ML-RPBE gives the (001) surface of CaPt4Ge2 (Pnma) a RPBE ΔE_ads(*N) of 1.06 eV.

ML-DFT (r2SCAN) gives a (001) slab of TaTiAsO6 (P-1) an adsorption energy E_ads of F at the r2SCAN level of 1.46 eV.

ML-DFT (r2SCAN) predicts that a (10-11) slab of Al2CaGe2 (P63/mmc) has an adsorption energy E_ads of H at the r2SCAN level of -0.22 eV.

an ML model of the study of adsorption in HSE06 (starting from r2SCAN's structures) gives a (111) slab of CoY (Pm-3m) a H2O adsorption energy (HSE06) of -0.82 eV.

ML-DFT (r2SCAN) predicts that a (110) slab of NiCoFe2Ga6U2 (P4mm) has an OH adsorption energy (r2SCAN) of -1.34 eV.

ML-DFT (r2SCAN) gives a (110) slab of Sc6CSe5 (C2/m) an adsorption energy E_ads of H at the r2SCAN level of -0.92 eV.

ML-DFT (r2SCAN) gives a (20-1) slab of Mo3HfO6 (C2/m) a CH3 adsorption energy (r2SCAN) of 0.23 eV.

an ML model of the study of adsorption in HSE06 (starting from r2SCAN's structures) gives a (112) slab of In2AsP (P-4m2) a S adsorption energy (HSE06) of 0.08 eV.

ML-DFT (r2SCAN) predicts that a (001) slab of TaAgS3 (Cmcm) has a NH3 adsorption energy (r2SCAN) of -0.98 eV.

ML-DFT (r2SCAN) gives a (010) slab of ZnGaFe (Pmmm) a H2O adsorption energy (r2SCAN) of -0.45 eV.

ML-RPBE gives a (201) slab of MnAu2Ge2O7 (P-421m) a RPBE ΔE_ads(*N) of 1.86 eV.

ML-DFT (r2SCAN) gives a (30-31) slab of Pb2ReHf6 (P-62m) an adsorption energy E_ads of O at the r2SCAN level of -3.71 eV.